At the ML-r²SCAN level, ZrC on Ge(110) shows an interfacial energy of 0.53 J m⁻².